formula & symmetry & method & birefringence at long wavelengths \\
\hline
PrSc$_{2}$Cl$_{5}$ & Pnma, No. 62 & ML-r2SCAN+rVV10 shifted to the HSE06 gap & 0.49 \\
Na$_{2}$InF$_{5}$ & Cmcm, No. 63 & ML-r2SCAN shifted to the HSE06 gap & 0.0152 \\
PdZrCl6 & C2/m & ML-r2SCAN+U+rVV10 shifted to the HSE06 gap & 0.243 \\
NaDyZnTe3 & Cmcm & ML-r2SCAN+rVV10 shifted to the HSE06 gap & 0.138 \\